Predictions of a model fitted to DFT for known or invented materials (not simulated directly).

Y2MgAu3Ni4 (P-4m2) was studied in ML-r2SCAN, where its estimated band gap equals 0.00 eV. Rb2Si4O9 (P31m) was studied in ML-r2SCAN, where its static dielectric constant equals 6.36.